Estimates for ideal, clean interfaces

ML-estimated r2SCAN+rVV10 run on InGaSb2 (100) [zincblende (110)]/LaP (100) finished: work of separation = 0.86 J/m²
ML-estimated r2SCAN+rVV10 run on SrSn (010)/hexagonal Co (10-10) finished: work of separation = 1.67 J/m²
ML-estimated r2SCAN+rVV10 run on Pt2Si (101)/Ca2GeO4 (100) (remark: this method failed a lab check: work of separation) finished: work of separation = 0.8 J/m²
ML-estimated r2SCAN+rVV10 run on ScB2 (11-20)/Gd2BiO2 (001) finished: work of separation = 2.35 J/m²
ML-estimated r2SCAN+rVV10 run on CaF2 (111)/K3As (10-10) finished: work of separation = 0.28 J/m²
ML-estimated r2SCAN+rVV10 run on Ti3O (0001)/Bi2TeO6 (110) (remark: this method failed a lab check: work of separation) finished: work of separation = 7.31 J/m²
ML-estimated r2SCAN+rVV10 run on Cu3Ge (001)/GaGeTe (0001) (remark: this method failed a lab check: work of separation) finished: work of separation = 0.54 J/m²
ML-estimated r2SCAN+rVV10 run on P63/mmc Cr2AlC(0001) on Fm-3m PaAs(100) finished: work of separation = 3.63 J/m²
ML-estimated r2SCAN+rVV10 run on Pd2B (010)/NiSi2 (110) finished: work of separation = 2.31 J/m²
ML-estimated r2SCAN+rVV10 run on ZrSi2 (001)/PtGe (011) finished: work of separation = 1.96 J/m²
ML-estimated r2SCAN+rVV10 run on TaRu (101)/Hf5Si3 (10-10) finished: work of separation = 4.68 J/m²
ML-estimated r2SCAN+rVV10 run on V (110)/ZrSi2 (001) finished: work of separation = 3.89 J/m²
ML-estimated r2SCAN+rVV10 run on Ni3P (100)/TaN (11-20) (P-62m) finished: work of separation = 2.3 J/m²
ML-estimated r2SCAN+rVV10 run on Ho (0001)/NbGa3 (101) finished: work of separation = 3.21 J/m²
ML-estimated r2SCAN+rVV10 run on RbYS2 (11-20)/hexagonal CdS (10-10) finished: work of separation = 0.68 J/m²
ML-estimated r2SCAN+rVV10 run on V3B2 (100)/KAs (001) (remark: this method failed a lab check: work of separation) finished: work of separation = 1.69 J/m²
ML-estimated r2SCAN+rVV10 run on Pca21 PtGeSe(010) on Pnma Li3PO4(101) finished: work of separation = 0.32 J/m²
ML-estimated r2SCAN+rVV10 run on YSe (100)/InGaO3 (11-20) (remark: this method failed a lab check: work of separation) finished: work of separation = 2.46 J/m²
ML-estimated r2SCAN+rVV10 run on CrSi2 (10-10)/Ca4P2O (001) finished: work of separation = 1.61 J/m²
ML-estimated r2SCAN+rVV10 run on Tl2PtCl6 (111)/hexagonal BN (0001) finished: work of separation = 0.35 J/m²
ML-estimated r2SCAN+rVV10 run on ferroelectric orthorhombic HfO2 (110)/KMgF3 (100) finished: work of separation = 1.34 J/m²
ML-estimated r2SCAN+rVV10 run on TaN (10-10) (P-6m2)/BaZrO3 (100) (remark: this method failed a lab check: work of separation) finished: work of separation = 1.7 J/m²
ML-estimated r2SCAN+rVV10 run on LiTl (110)/BaZnF4 (010) (remark: this method failed a lab check: work of separation) finished: work of separation = 0.67 J/m²
ML-estimated r2SCAN+rVV10 run on LaCuOSe (100)/Mg2Si (110) finished: work of separation = 0.91 J/m²